Machine-learning estimates, not calculations

Within surrogate r2SCAN+rVV10, P6422 TaSi2(10-10) on Pnma Pd3B(001) is found to have an interfacial work of separation of 3.4 J m⁻².

MoSi2(001)/PdGe(111) was studied in surrogate r2SCAN+rVV10, where its interfacial work of separation equals 2.7 J m⁻².

Within surrogate r2SCAN+rVV10, YSb(100)/TaAs2(10-1) is found to have an interfacial work of separation of 1 J m⁻².

Within surrogate r2SCAN+rVV10, Ti2InN(0001)/Ir(100) is found to have an interfacial work of separation of 7 J m⁻².

Sr4P2O(001)/AgTaF6(001) was studied in surrogate r2SCAN+rVV10, where its interfacial work of separation equals 1.5 J m⁻².

Cmc21 Ge2ON2(110) on Pnma BaI2(100) was studied in surrogate r2SCAN+rVV10, where its interfacial work of separation equals 0.7 J m⁻².

Within surrogate r2SCAN+rVV10, Nd(0001)/BaPd(010) is found to have an interfacial work of separation of 1.2 J m⁻².

Within surrogate r2SCAN+rVV10, P-6m2 MoP(10-11) on I4/mcm Hf2Si(101) is found to have an interfacial work of separation of 4.1 J m⁻².